All values below are estimates from a machine-learned model of what the named method would give, not calculations or measurements. Some random noise has been added.

Based on estimated HSE06, the neutral-pair binding energy for the nearest-neighbour configuration of the Na_i defect and Ta substituting for Hf in Hf0.5Zr0.5O2 in hafnia's polar orthorhombic form, with Hf and Zr in alternate (001) planes is estimated at about 0.8 eV.
For LaB6(111) (calcium hexaboride structure) covered first with an amount of F equivalent to 1/4 ML and then with Mg(0001) (remark: not checked against measurements), the relaxed work of separation (impurity left on the energetically preferred surface) expected from estimated r2SCAN is 1.10 J/m2.
Property: bulk-to-interface segregation energy; system: one S atom in an interstitial position at the interface between LaSi2 and Ge(001) (remark: an idealized interface); estimated r2SCAN value: -3.4 eV.
For the defect-defect binding energy of the 1NN complex of the Au-on-Ge substitution with substitutional Ag on the Ge site in germanium (remark: all defects neutral), estimated HSE06 yields 0.8 eV.
For a system consisting of an overlayer of Sn(100) on Ga2O3(100) (β-gallia structure) with 4.9 Zr atoms per square nanometre at the buried interface (remark: not checked against measurements), the estimated r2SCAN work of separation after relaxation is 0.9 J/m2.
The predicted work of adhesion (energy per area to part the interface into relaxed surfaces, leaving the impurity where the energy is lower) for the Ir(111)/SrF2(110) (fluorite structure) junction incorporating C at a dose of 2.1e14 cm^-2 (remark: this method failed a lab check: a work of adhesion's change between two substrates), using estimated r2SCAN+rVV10, is 0.5 J/m².
Density functional theory with estimated r2SCAN+rVV10 puts the relaxed separation work (lower of the values for leaving the impurity on the film or on the substrate) for the RuAl(110)/W2C(101) (ζ-Fe2N structure) stack with 5.9 atoms of C per square nanometre between the layers (remark: this method has passed no lab check, and failed one on pairs that react) at 3.8 J/m2.
For an interface holding Zr at an areal density of 3.0 nm^-2 between Ta(110) and Nb2O5(111) (B-type pentoxide structure) (remark: this method failed a lab check: a work of adhesion's change between two substrates), we find the estimated r2SCAN+rVV10 relaxed work of separation (impurity left on the energetically preferred surface) to be 2.7 J/m2.
Turning to GeO2 (P42/mnm) containing a single Se atom replacing O and substitutional Pt on the Ge site as nearest neighbours, the estimated HSE06 binding energy (separated minus paired, all defects neutral) amounts to 0.5 eV.
When a layer of Cu(001) on a substrate of MgF2(110) (rutile structure) with H at a dose of 5.1e14 cm^-2 sandwiched between them (remark: this method failed a lab check: a work of adhesion's change between two substrates) is treated with estimated r2SCAN+rVV10, the interfacial work of separation (both surfaces relaxed, impurity retained by the one that binds it more strongly) is 0.6 J/m².
For a substitutional Hf atom and one Mo atom in an interstitial position in adjacent positions in the Ge (Fd-3m) lattice, the pair stabilization energy (energy saved by combining two neutral defects into a neutral complex) at the estimated HSE06 level of theory is 2.03 eV.
The estimated r2SCAN+rVV10 relaxed separation work for Ga(010) in contact with TiSi(001) (FeB structure) across an interface containing N at a dose of 7.6e14 cm^-2 (remark: this method has passed no lab check, and failed one on pairs that react) is 1.41 J/m2.
Note on an overlayer of Al(111) on B-ended VB2(0001) (aluminium diboride structure) with B at a dose of 1.1e15 cm^-2 at the buried interface (remark: not checked against measurements): work of separation (relaxed separated slabs minus the joined interface, per unit area, with the impurity on its preferred side) with estimated r2SCAN is 1.5 J/m2.
The estimated r2SCAN result for the segregation energy (final minus initial energy as the dopant leaves the semiconductor interior for the best interface site) of interstitial Cl sitting between the Ti2Pd film and the SiGe(001) surface (remark: an idealized interface) is -2.7 eV.
With estimated HSE06, the capture energy (drop in energy on adding one neutral interstitial to the neutral cluster) for the complex formed when a single C interstitial joins the dopant-decorated vacancy S3V in silicon is 1.6 eV.
